Li3In4Sb2P3 (I-42d) by ML-r2SCAN+rVV10 => isotopically pure average lattice thermal conductivity at room temperature (r2SCAN, BTE) 5.1 W/mK
TaAl2Cd2CoO9 (C2/m) by ML-r2SCAN+rVV10 => isotopically pure average lattice thermal conductivity at room temperature (r2SCAN, BTE) 7.9 W/mK
AgMg2BiSe4 (P31m) by ML-r2SCAN+rVV10 => isotopically pure average lattice thermal conductivity at room temperature (r2SCAN, BTE) 1.10 W/mK
TlScW2O8 (I-42d), at 300 K by ML-r2SCAN => monoisotopic lattice thermal conductivity 0.89 W/mK
LuAgOSe (P4/nmm), at 300 K by ML-r2SCAN => monoisotopic lattice thermal conductivity 1.63 W/mK
ordered Mg0.75Cd0.25Se (P-43m) by ML-r2SCAN+rVV10 => isotopically pure average lattice thermal conductivity at room temperature (r2SCAN, BTE) 9.4 W/mK
MnGa3O6 (P-1), at 300 K by ML-r2SCAN+U => monoisotopic lattice thermal conductivity 11.8 W/mK
RbNa2Be6(BO3)5 (C2) by ML-r2SCAN => isotopically pure average lattice thermal conductivity at room temperature (r2SCAN, BTE) 1.71 W/mK
Cs2U2O7 (cesium diuranate) (C2/m), at 300 K by ML-r2SCAN => monoisotopic lattice thermal conductivity 1.47 W/mK
Mg2BN2Cl (C2/c), at 300 K by ML-r2SCAN => monoisotopic lattice thermal conductivity 5.4 W/mK
BeSi2O5 (P2/c), at 300 K by ML-r2SCAN => monoisotopic lattice thermal conductivity 10.0 W/mK
In2SnPbF14 (R3), at 300 K by ML-r2SCAN => monoisotopic lattice thermal conductivity 2.19 W/mK
HfMgTiMnO6 (Cmc21), at 300 K by ML-r2SCAN+U => monoisotopic lattice thermal conductivity 4.7 W/mK
Tl2Th2S5 (Cmce), at 300 K by ML-r2SCAN+rVV10 => monoisotopic lattice thermal conductivity 0.97 W/mK
ZnTa2Se6 (P42/mnm) by ML-r2SCAN => isotopically pure average lattice thermal conductivity at room temperature (r2SCAN, BTE) 2.43 W/mK
Tl2CdGa4As4S4 (P-31m), at 300 K by ML-r2SCAN => monoisotopic lattice thermal conductivity 2.21 W/mK
BiB2S4 (P4/nnc) by ML-r2SCAN => isotopically pure average lattice thermal conductivity at room temperature (r2SCAN, BTE) 6.6 W/mK
CsGaO2 (Pna21), at 300 K by ML-r2SCAN => monoisotopic lattice thermal conductivity 1.39 W/mK
ZnYCrO4 (Imma), at 300 K by ML-r2SCAN+U => monoisotopic lattice thermal conductivity 13.6 W/mK
BaAg2Si9 (C2/c) by ML-r2SCAN => isotopically pure average lattice thermal conductivity at room temperature (r2SCAN, BTE) 2.85 W/mK
Sr2ZrSi2O8 (Fdd2) by ML-r2SCAN => isotopically pure average lattice thermal conductivity at room temperature (r2SCAN, BTE) 1.65 W/mK
Hf3WN6 (Cmc21) by ML-r2SCAN => isotopically pure average lattice thermal conductivity at room temperature (r2SCAN, BTE) 6.3 W/mK
Cd2MnSe3 (Cc), at 300 K by ML-r2SCAN => monoisotopic lattice thermal conductivity 4.6 W/mK
Ba2CoAs2 (Ibam), at 300 K by ML-r2SCAN+rVV10 => monoisotopic lattice thermal conductivity 1.90 W/mK
C8H4CaO4 (P21/c), at 300 K by ML-r2SCAN => monoisotopic lattice thermal conductivity 1.89 W/mK
ordered K1.5Na0.5PuO3 (C2/c), at 300 K by ML-r2SCAN+U => monoisotopic lattice thermal conductivity 2.74 W/mK
NaAl2GeAs (P-3m1), temperature: 300 by ML-r2SCAN+rVV10 => isotopically pure average lattice thermal conductivity at room temperature (r2SCAN, BTE) 5.8 W/mK
LiMnVF6 (P42nm), at 300 K by ML-r2SCAN+U => monoisotopic lattice thermal conductivity 2.83 W/mK
LaIrF6 (Fm-3m), temperature: 300 by ML-r2SCAN => isotopically pure average lattice thermal conductivity at room temperature (r2SCAN, BTE) 3.3 W/mK
Sc6Bi4O15 (Pnn2), at 300 K by ML-r2SCAN+U => monoisotopic lattice thermal conductivity 1.76 W/mK
MgSiAgP4 (P21/c) by ML-r2SCAN+rVV10 => isotopically pure average lattice thermal conductivity at room temperature (r2SCAN, BTE) 2.40 W/mK
Ca3GaCuSe4S (Pc) by ML-r2SCAN+rVV10 => isotopically pure average lattice thermal conductivity at room temperature (r2SCAN, BTE) 1.00 W/mK